Calculated results with some random noise added

formula; symmetry; system; method; remark; result
orthorhombic nickel monosilicide; -; vacancy-assisted diffusion of substitutional Ti on Ni sites; approximate r2SCAN; The lowest form has the vacancy as far from the guest as the definition allows, so they may repel, and be kept together only by the definition; migration barrier along [0 1 0] 2.36 eV
hafnium dioxide; Pca2₁; Si–La defect pair (Si_Hf–La_Hf); approximate HSE06; some electrons of La_Hf–Si_Hf(-3) may be the host's own; binding energy of the complex (isolated defects minus complex) for La_Hf (q = -1) + Si_Hf (q = -2) → (La_Hf–Si_Hf) (q = -3) 0.04 eV
wurtzite gallium(III) nitride; P6₃mc; Mg–Be defect pair (Mg_Ga–Be_Ga); approximate HSE06; -; binding energy of the complex (isolated defects minus complex) for Fermi energy at the conduction band edge -0.36 eV
cubic indium sesquioxide; -; Zn–N defect pair (Zn_In–N_O); approximate HSE06; at or just beyond a band edge in HSE06; trap level E_t − E_v (−2/−1) 2.81 eV
m-zirconium oxide; -; vacancy–Ti defect pair (V_Zr–Ti_Zr); approximate HSE06; "some electrons of Ti_Zr–v_Zr(-5) may be the host's own; Ti_Zr–v_Zr(-5) may not be converged; Ti_Zr–v_Zr can rearrange into a lower defect; v_Zr can rearrange into a lower defect"; binding energy of the complex (isolated defects minus complex) for Fermi energy at the conduction band edge -0.44 eV
diamond cubic Si; Fd-3m; vacancy of Si next to interstitial F; approximate HSE06; -; trap level E_t − E_v (−1/0) 0.93 eV
magnesia; Fm3̄m; vacancy–Al defect pair (V_Mg–Al_Mg); approximate HSE06; -; binding energy of the complex (isolated defects minus complex) for Al_Mg (q = +1) + V_Mg (q = +1) → (Al_Mg–V_Mg) (q = +2) -0.27 eV
hafnon (hafnium orthosilicate); -; Si–N defect pair (Si_Hf–N_O); approximate HSE06; -; trap level E_t − E_v (−3/−2) 5.69 eV